Learned estimates of DFT results for known or invented materials (not simulated directly):

Within ML-r²SCAN with HSE06's shift, amorphous In19Te38N21S22 (remark: a learned potential made the glass; this method failed a lab check) is found to have an estimated Eg (Tauc) of 0.95 eV. glassy 54Al2O3·46Bi2O3 was studied in ML-r²SCAN with HSE06's shift (remark: a learned potential made the glass; this method failed a lab check), where its estimated Eg (Tauc) equals 3.67 eV. Within ML-r²SCAN with HSE06's shift, amorphous Hf74Zr20La6 oxynitride with 35% N (remark: a learned potential made the glass; this method failed a lab check) is found to have an estimated Eg (Tauc) of 3.44 eV. Within ML-r²SCAN with HSE06's shift, amorphous Al57Zr32Hf11 oxide (remark: a learned potential made the glass; this method failed a lab check) is found to have an estimated Eg (Tauc) of 5.48 eV. glassy 73ZrO2·21SiO2·6HfO2 was studied in ML-r²SCAN with HSE06's shift (remark: a learned potential made the glass; this method failed a lab check), where its estimated Eg (Tauc) equals 5.27 eV. Within ML-r²SCAN with HSE06's shift, amorphous B54Ni46 oxide (remark: a learned potential made the glass; this method failed a lab check) is found to have an estimated Eg (Tauc) of 4.89 eV. Within ML-r²SCAN with HSE06's shift, amorphous Hf80Zr20 oxide (remark: a learned potential made the glass; this method failed a lab check) is found to have an estimated Eg (Tauc) of 5.31 eV. amorphous Si18S18Se58Sb6 was studied in ML-r²SCAN with HSE06's shift (remark: a learned potential made the glass; this method failed a lab check), where its estimated Eg (Tauc) equals 1.80 eV. amorphous Ag86B14 oxide was studied in ML-r²SCAN with HSE06's shift (remark: a learned potential made the glass; this method failed a lab check), where its estimated Eg (Tauc) equals 2.03 eV. Within ML-r²SCAN with HSE06's shift, glassy 77.2HfO2-14.1SiO2-6Y2O3-2.7Ta2O5 (mol%) (remark: a learned potential made the glass; this method failed a lab check) is found to have an estimated Eg (Tauc) of 5.37 eV. glassy 78.7HfO2-14.9SiO2-6.4Y2O3 (mol%) was studied in ML-r²SCAN with HSE06's shift (remark: a learned potential made the glass; this method failed a lab check), where its estimated Eg (Tauc) equals 5.63 eV. amorphous Hf43Si32Lu17Y8 oxide was studied in ML-r²SCAN with HSE06's shift (remark: a learned potential made the glass; this method failed a lab check), where its estimated Eg (Tauc) equals 5.84 eV. glassy 91.9TiO2·8.1Ta2O5 was studied in ML-r²SCAN with HSE06's shift (remark: a learned potential made the glass; this method failed a lab check), where its estimated Eg (Tauc) equals 4.05 eV. Within ML-r²SCAN with HSE06's shift, amorphous Si38W30Te32 (remark: a learned potential made the glass; this method failed a lab check) is found to have an estimated Eg (Tauc) of 1.56 eV. glassy 41.8Bi2O3-58.2SiO2 (mol%) was studied in ML-r²SCAN with HSE06's shift (remark: a learned potential made the glass; this method failed a lab check), where its estimated Eg (Tauc) equals 3.88 eV. amorphous As18Zn24Te58 was studied in ML-r²SCAN with HSE06's shift (remark: a learned potential made the glass; this method failed a lab check), where its estimated Eg (Tauc) equals 0.89 eV. Within ML-r²SCAN with HSE06's shift, glassy 66.7HfO2-23.3Al2O3-10Y2O3 (mol%) (remark: a learned potential made the glass; this method failed a lab check) is found to have an estimated Eg (Tauc) of 5.68 eV. Within ML-r²SCAN with HSE06's shift, amorphous Ba73B27 oxynitride with 39% N (remark: a learned potential made the glass; this method failed a lab check) is found to have an estimated Eg (Tauc) of 2.87 eV. Within ML-r²SCAN with HSE06's shift, glassy 70.9Nb2O5·29.1CaO (remark: a learned potential made the glass; this method failed a lab check) is found to have an estimated Eg (Tauc) of 4.27 eV. glassy Ga10Ge30Te22Se38 was studied in ML-r²SCAN with HSE06's shift (remark: a learned potential made the glass; this method failed a lab check), where its estimated Eg (Tauc) equals 0.90 eV. Within ML-r²SCAN with HSE06's shift, amorphous Mg52Si48 oxide (remark: a learned potential made the glass; this method failed a lab check) is found to have an estimated Eg (Tauc) of 5.79 eV. amorphous Zr74Zn17Nb5Te4 oxide was studied in ML-r²SCAN with HSE06's shift (remark: a learned potential made the glass; this method failed a lab check), where its estimated Eg (Tauc) equals 4.59 eV. glassy Ge18Sb9Te22Se51 was studied in ML-r²SCAN with HSE06's shift (remark: a learned potential made the glass; this method failed a lab check), where its estimated Eg (Tauc) equals 1.22 eV. glassy Si0.6B0.32Al0.08O1.096N0.47 was studied in ML-r²SCAN with HSE06's shift (remark: a learned potential made the glass; this method failed a lab check), where its estimated Eg (Tauc) equals 5.56 eV. glassy 51.3La2O3-25.7Bi2O3-23ZrO2 (mol%) was studied in ML-r²SCAN with HSE06's shift (remark: a learned potential made the glass; this method failed a lab check), where its estimated Eg (Tauc) equals 3.54 eV. Within ML-r²SCAN with HSE06's shift, amorphous Hf71Y16Ti13 oxide (remark: a learned potential made the glass; this method failed a lab check) is found to have an estimated Eg (Tauc) of 4.41 eV. Within ML-r²SCAN with HSE06's shift, amorphous Al83Hf17 oxide (remark: a learned potential made the glass; this method failed a lab check) is found to have an estimated Eg (Tauc) of 5.94 eV. Within ML-r²SCAN with HSE06's shift, glassy 93.6HfO2·4.3Al2O3·2.1Nb2O5 (remark: a learned potential made the glass; this method failed a lab check) is found to have an estimated Eg (Tauc) of 4.77 eV. Within ML-r²SCAN with HSE06's shift, glassy Ag10Si36S54 (remark: a learned potential made the glass; this method failed a lab check) is found to have an estimated Eg (Tauc) of 2.40 eV. Within ML-r²SCAN with HSE06's shift, amorphous La49Si47Al4 oxynitride with 19% N (remark: a learned potential made the glass; this method failed a lab check) is found to have an estimated Eg (Tauc) of 4.66 eV. glassy 51SnO2-26GeO2-23ZnO (mol%) was studied in ML-r²SCAN with HSE06's shift (remark: a learned potential made the glass; this method failed a lab check), where its estimated Eg (Tauc) equals 2.52 eV. Within ML-r²SCAN with HSE06's shift, amorphous Zr42Hf38Fe20 oxide (remark: a learned potential made the glass; this method failed a lab check) is found to have an estimated Eg (Tauc) of 4.48 eV.